Learned estimates of DFT results for materials that may not exist.

[ML-DFT-r2SCAN] Ni2RhGa7 (P-4m2): total density of states (TDOS) at EF = 0.347 per eV per atom
[ML-DFT-r2SCAN] VCoCGa (F-43m): total density of states (TDOS) at EF = 0.508 per eV per atom
[ML-DFT-r2SCAN] MnNi6In intermetallic (P4/mmm): total density of states (TDOS) at EF = 0.569 per eV per atom
[ML-DFT-r2SCAN] La3MnCuB4 (lanthanum manganese copper boride) (R-3m): total density of states (TDOS) at EF = 0.496 per eV per atom